Estimates for ideal, clean interfaces

P6/mmm FeSn(0001) on I41/amd TaBO4(110) by estimated r²SCAN+rVV10 (remark: this method failed a lab check: work of separation) -> work per unit area to separate the interface into two free surfaces 2.03 J/m^2
Immm Nb₃B₄(001) with a P4/nmm HfSiS(001) overlayer by estimated r²SCAN+rVV10 -> work per unit area to separate the interface into two free surfaces 2.32 J/m^2
P3221 SiO2(10-10) on Cmc21 Ca3Ti2O7(110) by estimated r²SCAN+rVV10 -> work per unit area to separate the interface into two free surfaces 2.08 J/m^2
Fm3̄m Ag(111) with a Pnnm Ti₂Se(100) overlayer by estimated r²SCAN+rVV10 -> work per unit area to separate the interface into two free surfaces 2.16 J/m^2
Fddd RuAl2(001) on P63/mmc MoTe2(0001) by estimated r²SCAN+rVV10 -> work per unit area to separate the interface into two free surfaces 0.76 J/m^2
P6/mmm BaAg₅(112̄1) with a P6₃/mmc Ti(0001) overlayer by estimated r²SCAN+rVV10 -> work per unit area to separate the interface into two free surfaces 2.46 J/m^2
Cmc2₁ Zn₂PN₃(100) with a Pmc2₁ InGaN₂(010) [wurtzite (10-10)] overlayer by estimated r²SCAN+rVV10 -> work per unit area to separate the interface into two free surfaces 1.68 J/m^2
Pm3̄m YPd₃(111) with a Fd3̄m ScNi₂(100) overlayer by estimated r²SCAN+rVV10 -> work per unit area to separate the interface into two free surfaces 3.38 J/m^2
Imma BaPbO₃(001) with an I4/mmm Bi₂O₂Se(103) overlayer by estimated r²SCAN+rVV10 -> work per unit area to separate the interface into two free surfaces 1.14 J/m^2
Im3̄m Mo(110) with an I4/mmm TiH₂(112) overlayer by estimated r²SCAN+rVV10 -> work per unit area to separate the interface into two free surfaces 3.34 J/m^2
Fm-3m HoAs(100) on Pm-3m SrTiO3(110) by estimated r²SCAN+rVV10 (remark: this method failed a lab check: work of separation) -> work per unit area to separate the interface into two free surfaces 1.01 J/m^2
Tl(0001)/Si-terminated Mo₃Si(110) stack by estimated r²SCAN+rVV10 (remark: this method has passed no lab check, and failed one on pairs that react) -> reversible work per unit area to separate the interface into two free surfaces 1.32 J/m^2
P6/mmm HfB₂(101̄1) with a Pm3̄m CoGa(110) overlayer by estimated r²SCAN+rVV10 -> work per unit area to separate the interface into two free surfaces 3.35 J/m^2
Rh(111)/OsB₂(110) stack by estimated r²SCAN+rVV10 (remark: this method has passed no lab check, and failed one on pairs that react) -> reversible work per unit area to separate the interface into two free surfaces 4.52 J/m^2
Pnma ZrPtGe(001) on I4/mmm HfH2(101) by estimated r²SCAN+rVV10 -> work per unit area to separate the interface into two free surfaces 2.65 J/m^2
Ni(001)/Mo-terminated Mo₃Si(001) stack by estimated r²SCAN+rVV10 (remark: this method has passed no lab check, and failed one on pairs that react) -> reversible work per unit area to separate the interface into two free surfaces 4.14 J/m^2
Pm-3n Nb3Ge(100) on R-3 ZnPtF6(01-12) by estimated r²SCAN+rVV10 (remark: this method failed a lab check: work of separation) -> work per unit area to separate the interface into two free surfaces 4.68 J/m^2
Cmcm TiSi2(010) on P21/c Ba3As14(011) by estimated r²SCAN+rVV10 (remark: this method failed a lab check: work of separation) -> work per unit area to separate the interface into two free surfaces 1.13 J/m^2
P2₁/c NdSe₂(100) with a Pna2₁ BiInO₃(110) overlayer by estimated r²SCAN+rVV10 -> work per unit area to separate the interface into two free surfaces 0.84 J/m^2
Pm3̄m SrTiO₃(100) with a P6̄2m CaP(101̄0) overlayer by estimated r²SCAN+rVV10 -> work per unit area to separate the interface into two free surfaces 1.56 J/m^2
Pm-3m SrMg(100) on P63/mmc Sc2O2S(0001) by estimated r²SCAN+rVV10 (remark: this method failed a lab check: work of separation) -> work per unit area to separate the interface into two free surfaces 0.89 J/m^2
P6₃/mmc Zr(101̄1) with a P6̄2m Pd₂Si(112̄1) overlayer by estimated r²SCAN+rVV10 -> work per unit area to separate the interface into two free surfaces 3.8 J/m^2
P6̄2m Pt₂Ge(101̄1) with a Fm3̄m TiC(100) overlayer by estimated r²SCAN+rVV10 -> work per unit area to separate the interface into two free surfaces 2.76 J/m^2
P6/mmm AlB2(0001) on Pmc21 AlInN2(100) [wurtzite (11-20)] by estimated r²SCAN+rVV10 (remark: this method failed a lab check: work of separation) -> work per unit area to separate the interface into two free surfaces 2.49 J/m^2